Surrogate-model predictions

We ran ML-predicted HSE06 on the (Na_Ga + S_N) complex in wurtzite gallium(III) nitride (P63mc, No. 186) and found that its binding energy for Na_Ga[0] + S_N[+1] -> (Na_Ga–S_N)[+1] (positive means attraction) is 0.74 eV.